Estimates, from a fitted model

For each compound: ML-estimated elastic constant C11 [GPa]; ML-estimated shear modulus [GPa]; ML-estimated Debye temperature [K]; ML-estimated volume per atom [Å³ per atom]
Br3KPb is 29 7.5 127 33.8
BaGd2H8 is 110 36.6 347 12.22
F9K3Li2Pd is 67 21.4 345 13.30
Y0.98B0.02F3 is 190 51 439 12.22
PdCl3 is 31 9.4 185 23.2
Ti0.56V0.44 is 150 31.3 292 15.88
Se0.6Ni0.4 is 120 34.2 281 17.06
F6Na2Re is 62 17.1 287 13.46
NiPd2Sn is 230 66 322 14.80
Al2CeCu5 is 160 47.1 320 15.30
Br8MnRb6 is 30 7.2 141 37.6
Co0.85Pt0.4Pd is 290 73 321 13.50
Mg2O8Pt3 is 280 67 402 11.23
BeTe2Tl2 is 45 12.4 130 29.0
MnTiV is 210 57 407 14.23
Cu0.94Au0.06 is 180 49.7 325 12.08
Ge3Sc5 (I4/mcm) is 200 67 425 20.0
Cu2MgZn is 110 38.3 308 13.89
HO3Ta is 330 91 491 9.78
B5Si3 is 290 124 957 10.84
Ta0.63W0.37 is 350 84 288 17.16
Hf0.94Y0.06O1.909 is 390 99 465 11.49
Mo3Sb2.52Te4.48 is 120 36.4 217 24.5
Nb0.2V0.8 is 230 40.0 328 14.71
Sn7Ta3 is 160 49.5 239 22.2
As7Cd8Rb5 is 68 18.1 192 28.2
NbAl1.5Cu0.5 is 300 107 530 15.31
ZrNiF6 is 42 25.4 336 14.45
Cl2CsRb is 37 8.5 165 35.8
DyMn10Mo2 is 200 74 390 14.14
Cs3Fe2I9 is 19 5.6 101 41.9
AuIn (Pm-3m) is 90 17.7 146 20.6